Rough figures, taken from calculations and perturbed at random.

Estimated binding energy for Ca_Zr[0] + Sr_Zr[0] + h⁺ → (Ca_Zr-Sr_Zr)[+] (energy released on pairing) for the (Ca_Zr + Sr_Zr) complex in monoclinic ZrO2 (P21/c) (remark: the host may rearrange around Ca_Zr–Sr_Zr(+1); a lower state of Ca_Zr–Sr_Zr(+1) may be missing; the host may rearrange around Ca_Zr(0); the host may rearrange around Sr_Zr(0)) (approximate HSE06): 1.97 eV.
Evaluating the binding energy for neutral defects (energy released on pairing) for the (La_Sr + Sc_Ti) complex in tetragonal SrTiO3 (I4/mcm) (remark: sensitive to the host's soft mode; the perfect host can distort, which the reference lacks) with approximate HSE06 gives about 2.9 eV.
The approximate r²SCAN+rVV10 with HSE06 band edges functional places the VBO (BiOCl − CaFI) for the 2D heterostructure CaFI/BiOCl (remark: this method failed a lab check: barrier for holes) at about -1.15 eV.
Modelling Ge substituting for Ga or In at the In0.25Ga0.75As/GaAs(001) interface (incorporated dose: 1.56x10^14 at/cm2) with approximate r²SCAN, one finds that the energy for Ga-site substitution in the In0.25Ga0.75As interior with respect to the main interfacial site is about 0.02 eV.
Using approximate HSE06+SOC, we find that the VBO (AlAs0.8125P0.1875 − GaAs0.5625P0.4375) for AlAsP (P fraction 0.1875)/GaAsP (P fraction 0.4375), strained to GaAs (001) is about -0.80 eV.
[approximate HSE06+SOC] The VBO (Hg0.5Cd0.5S − MgSe) for Hg0.5Cd0.5S/MgSe on InP(001) is about 0.6 eV.
